Estimated by a model fitted to DFT

Q: What does estimated r2SCAN+rVV10 give for tantalum disulfide (0001) on top of YPd3(110)?
A: The separation work is 2 J/m^2.

Q: What does estimated r2SCAN+rVV10 give for Pd7Se2(001) on top of InGaAs2(112) [zincblende (110)] (remark: this method failed a lab check: work of separation)?
A: The separation work is 2.01 J/m^2.

Task: estimate the estimated r2SCAN+rVV10 result for cobalt(0001) deposited on iridium oxide (101) (remark: this method has passed no lab check, and failed one on pairs that react).
Answer: ideal work of separation (W_sep) 3.27 J/m^2

Task: estimate the estimated r2SCAN+rVV10 result for dihafnium sulfide (0001) on top of RbLaS2(0001) (remark: this method failed a lab check: work of separation).
Answer: separation work 0.45 J/m^2

Q: What does estimated r2SCAN+rVV10 give for Fm-3m PrH2(111) on Fm-3m ZrN(100)?
A: The separation work is 1.53 J/m^2.

Q: What does estimated r2SCAN+rVV10 give for cerium(001) deposited on tungsten carbide-type tantalum nitride (10−10) (remark: this method has passed no lab check, and failed one on pairs that react)?
A: The ideal work of separation (W_sep) is 2.99 J/m^2.

Task: estimate the estimated r2SCAN+rVV10 result for LaZn(110) on top of PdCoO2(01-12).
Answer: separation work 2.93 J/m^2

Q: What does estimated r2SCAN+rVV10 give for lanthanum monotelluride (100) on top of LaZn5(0001)?
A: The separation work is 1.47 J/m^2.

Q: What does estimated r2SCAN+rVV10 give for iron platinum (100) on top of sodium iodide (100) (remark: this method failed a lab check: work of separation)?
A: The separation work is 0.72 J/m^2.

Q: What does estimated r2SCAN+rVV10 give for cobalt disilicide (110) on top of NbPd3(101)?
A: The separation work is 3.84 J/m^2.

Q: What does estimated r2SCAN+rVV10 give for ZrPtGe(001) on top of K2PtS2(011) (remark: this method failed a lab check: work of separation)?
A: The separation work is 0.83 J/m^2.

Task: estimate the estimated r2SCAN+rVV10 result for Pnnm Zr2Se(100) on Fm-3m Cu(110).
Answer: separation work 2.03 J/m^2

Q: What does estimated r2SCAN+rVV10 give for titanium diantimonide (110) on top of yttrium dihydride (111)?
A: The separation work is 1.53 J/m^2.

Q: What does estimated r2SCAN+rVV10 give for nickel titanate (10-11) on top of silica(001) (I-42d)?
A: The separation work is 2.67 J/m^2.

Task: estimate the estimated r2SCAN+rVV10 result for CuAu(001) on top of ruthenium monosilicide (100) (remark: this method failed a lab check: work of separation).
Answer: separation work 3.54 J/m^2

Task: estimate the estimated r2SCAN+rVV10 result for TbZn(110) on top of Ni3Ge(110).
Answer: separation work 4.02 J/m^2

Q: What does estimated r2SCAN+rVV10 give for ilmenite-type calcium stannate (0001) on top of cadmium telluride (111)B?
A: The separation work is 0.75 J/m^2.

Q: What does estimated r2SCAN+rVV10 give for hafnium trisulfide (001) on top of LuNiSb(110)?
A: The separation work is 1.18 J/m^2.

Task: estimate the estimated r2SCAN+rVV10 result for strontium metaantimonate (10-11) on top of CaIn2P2(0001).
Answer: separation work 1.57 J/m^2

Task: estimate the estimated r2SCAN+rVV10 result for TaNi2(112) on top of scandium trialuminide (100).
Answer: separation work 4.3 J/m^2

Task: estimate the estimated r2SCAN+rVV10 result for P63/mmc Ti(10-10) on P-1 In4Sn3O12(001) (remark: this method failed a lab check: work of separation).
Answer: separation work 4.81 J/m^2

Task: estimate the estimated r2SCAN+rVV10 result for P63/mmc Be(10-10) on P63/mmc Tc(0001).
Answer: separation work 4.79 J/m^2

Q: What does estimated r2SCAN+rVV10 give for ZrMo2(100) on top of zirconium tritelluride (001)?
A: The separation work is 2.51 J/m^2.

Q: What does estimated r2SCAN+rVV10 give for α-W(111) on top of potassium phosphide (10-10) (remark: this method failed a lab check: work of separation)?
A: The separation work is 1.11 J/m^2.